According to ML-r2SCAN with HSE06 band edges, a film of VNi2Ga on BeTe(110) (remark: this method failed a lab check) has an n-type SBH of 1.65 eV.

At the ML-r2SCAN with HSE06 band edges level, a film of ScAl3 on InP(110) (remark: this method failed a lab check) shows an n-type SBH of 0.18 eV.

At the ML-r2SCAN with HSE06 band edges level, a film of La3S4 on Si(001), with interfacial Te (remark: this method failed a lab check) shows an n-type SBH of 0.19 eV.

According to ML-r2SCAN with HSE06 band edges, Mo2B on Ga2AsSb(001) (remark: this method failed a lab check) has an n-type SBH of 0.14 eV.